According to ML-r2SCAN+D3, amorphous Si–Sb–Te–Se (31 at.% Si, 12 at.% Sb, 37 at.% Te and 20 at.% Se) (remark: a learned potential made the glass) has a formation energy of -0.1 eV/atom.
According to ML-HSE06, rhombohedral ZnScGaPdN4 [R3m, No. 160] has a predicted band gap of 0.2 eV.